# Approximate values from a learned model (not first-principles results)

Crystal & Symmetry & Functional & Result \\
\hline
TiPtAu2 & P4mm & ML-r²SCAN & longitudinal sound velocity vL 3.86 km s⁻¹ \\
NiAg2N2 & P-3m1 & ML-r²SCAN & interband imaginary permittivity ε″ at 1.5 eV 11.9 \\